tetragonal PdTlNaF6 (P42nm) / ML-r2SCAN meta-GGA / effective hole mass 15.4 m₀
Rb2PuBr4F2 (P4/nmm) / ML-r2SCAN+rVV10 / effective hole mass 2.51 m₀
monoclinic As6H6MnN4S2 (P21/c) / ML-r2SCAN+rVV10 / effective hole mass 5.6 m₀
Pb4Zr3TiO12 (Pm) / ML-r2SCAN+rVV10 / effective hole mass 0.82 m₀
Cs3K4Na2Ag3Te4Se2 (Pmm2) / ML-r2SCAN+rVV10 / effective hole mass 0.83 m₀
monoclinic CuPSe2 (P21/c) / ML-r2SCAN+rVV10 / effective hole mass 0.95 m₀
Cs2LiNpP6 (Fm-3m) / ML-r2SCAN+rVV10 / effective hole mass 1.23 m₀
BiGaV2S6 (P21/m) / ML-r2SCAN+rVV10 / effective hole mass 2.90 m₀
triclinic Ge10H16CdBr2O4S4 (P-1) / ML-r2SCAN+rVV10 / effective hole mass 3.9 m₀
rhombohedral VPuF6 (R-3m) / ML-r2SCAN meta-GGA / effective hole mass 10.1 m₀
orthorhombic Ca2Rb3Br3F4 (Immm) / ML-r2SCAN+rVV10 / effective hole mass 4.3 m₀
Na3AcNp2S6 (C2/m) / ML-r2SCAN+rVV10 / effective hole mass 2.09 m₀
TiAl4Ga4C7 (Fd-3m) / ML-HSE06 + spin-orbit coupling / effective hole mass 0.60 m₀
La3BiSb2Mo3O18 (P21/m) / ML-r2SCAN meta-GGA / effective hole mass 7.3 m₀
orthorhombic Sn2SrSe3 (Immm) / ML-r2SCAN+rVV10 / effective hole mass 0.161 m₀
tetragonal K2GeBi14Te25 (P4/nmm), carriers: holes / ML-HSE06 with spin-orbit coupling where it matters, averaged at 300 K, over all directions / direction-averaged hole mass from HSE06 0.37 m₀
orthorhombic AlGa7Gd24O48 (Ccc2) / ML-r2SCAN meta-GGA / effective hole mass 7.2 m₀
orthorhombic K3TaO9As2 (Pnma) / ML-r2SCAN meta-GGA / effective hole mass 16.0 m₀
monoclinic PdY2CaO6 (P21/c) / ML-r2SCAN meta-GGA / effective hole mass 2.79 m₀
cubic Sn4Zn3SrO12 (Im-3) / ML-r2SCAN meta-GGA / effective hole mass 4.2 m₀
orthorhombic C2H6NI2 (Imm2), carriers: holes / ML-HSE06 with spin-orbit coupling where it matters, averaged at 300 K / direction-averaged hole mass from HSE06 0.98 m₀
La8CuNi3O16 (C2/m) / ML-r2SCAN+U / effective hole mass 1.56 m₀
Na4PbGeO6 (Pnma) / ML-r2SCAN meta-GGA / effective hole mass 7.4 m₀
orthorhombic FeBr2Cl (Imm2) / ML-r2SCAN+U+rVV10 / effective hole mass 2.16 m₀
monoclinic PaTl3Ge2Te6 (C2/m) / ML-r2SCAN+rVV10 / effective hole mass 0.53 m₀
TiV2InSe2O14 (P1) / ML-r2SCAN+U+rVV10 / effective hole mass 11.6 m₀
monoclinic Nd2S3BrO9 (Cm) / ML-r2SCAN+rVV10 / effective hole mass 7.8 m₀
triclinic C6H10Cu2P20 (P1) / ML-r2SCAN+rVV10 / effective hole mass 2.04 m₀
Ac2SnAt2 (R-3m) / ML-r2SCAN+rVV10 / effective hole mass 1.28 m₀
tetragonal NpScRa2O6 (I4) / ML-r2SCAN meta-GGA / effective hole mass 12.6 m₀
orthorhombic Sn3Pa2CaLi6Se12 (Cmcm) / ML-r2SCAN meta-GGA / effective hole mass 0.71 m₀
Be(BrO3)2 (C2/c) / ML-r2SCAN+rVV10 / effective hole mass 4.5 m₀